# Learned estimates of DFT results for materials that may not exist (not simulated directly)

Calculations on titanium aluminum chromium boride (Ti₂Al₃Cr₆B₂₄) (C2) with ML-DFT (r2SCAN) yield a magnitude of the spin polarization at the Fermi level of 0.4 %. With ML-DFT (r2SCAN), we obtain for CaAl₃ intermetallic (R3̄m) a vib. free energy (298 K) of -1 meV atom⁻¹. Calculations on Li_{Cd} in CdAl₃Sb₃Te (Pmm2) (in the growth that favours it most) with ML-r2SCAN+rVV10 with HSE06 band edges (remark: further charges may be stable) yield a formation energy (charge 0, Fermi level at VBM) of 1.00 eV. Calculations on Mo₂AuGa intermetallic (P4/mmm) with ML-DFT (r2SCAN) yield a ħω_p (max) of 5.68 eV. With ML-DFT (r2SCAN), we obtain for LaAgMg6 (P4/mmm) a transverse elastic wave velocity vt of 2.47 km s⁻¹. With ML-DFT (r2SCAN), we obtain for Ca3AuIn (Cmcm) a LSPR quality factor −ε′/ε″ (λ = 633 nm) of 1.36. With ML-DFT (r2SCAN), we obtain for ordered Sr₈Zn₁.₅Cd₁.₅Ni₇ (F4̄3m) a spectral reflectance R(λ) at 650 nm of 55.2 %. With ML-DFT (r2SCAN), we obtain for ScCuNb₄ intermetallic (Pmma) a spectral reflectance R(λ) at 650 nm of 63.2 %. With ML-DFT (r2SCAN), we obtain for yttrium indium telluride (Y₃InTe₂) (I4/mmm) a net spin moment of 0.000 μB/atom. Calculations on barium nickel oxide (BaNiO₃) (P6₃mc) with ML-r2SCAN+SOC yield an Eg (r2SCAN+SOC) of 1.79 eV. Calculations on glassy HfO₂-Al₂O₃-SiO₂ (17 mol% SiO₂ and 13.6 mol% Al₂O₃, balance HfO₂) with ML-r2SCAN with HSE06's shift (remark: a learned potential made the glass; this method failed a lab check) yield an index of refraction at 633 nm of 1.923. With ML-DFT (r2SCAN), we obtain for CaSeO₃ (P2₁) a bulk modulus (K) of 37 GPa.